Estimates, from a fitted model

# ML-estimated volume per atom [Å^3]; ML-estimated linear thermal expansion coefficient [10⁻⁶/K]; ML-estimated shear modulus [GPa]
Ag₂GeHgSSe₃, 24.8 7.3 13
RbGdH2Se2O9, 14.52 21.6 18
AlSi₁₄Ti [Imma, #74], 18.06 6.9 60
Al₂RhTa, 14.86 9.5 110
Ba₁₇Ir₄O₅₇Tm₁₆Zn₈, 14.41 10.4 54
Cu₂NbS₆Sc, 19.60 11.0 26
PTm, 21.8 9.8 66
AlClEu₂O₄, 14.60 9.6 49